A fitted model's guesses

- Ba2BiS5Sc (Pnma): ML-r2SCAN+rVV10 and r2SCAN polaron-renormalized electron effective mass 1.34 m₀
- Ag8BaCo4 (I4/mmm): ML-DFT (r2SCAN) DOS at E_F 0.377 per eV per atom
- Hf2InO7SeTl3 (P-1): ML-DFT (r2SCAN) electron polaron coupling constant α 1.70
- Ir2KO3PtTe3 (P3m1): ML-DFT (r2SCAN) mass per unit volume 8.56 g/cm^3
- InMg6Sr2 (C2/m): ML-DFT (r2SCAN) atomic volume 28.6 Å³ per atom
- AlAs3CdSi (Pc): ML-r2SCAN+rVV10 atomic volume 23.5 Å³ per atom
- GeSn (Sn fraction 0.125)/Zn0.1875Cd0.3125Mg0.5S heterostructure on GaAs(001): ML-HSE06 with spin–orbit coupling predicted E_g(Ge0.875Sn0.125) 0.343 eV
- I2O6S (C2/c), Cl(O) defect: ML-r2SCAN+rVV10 with HSE06 band edges (remark: further charges may be stable) acceptor level (0/-1) below E_c 0.98 eV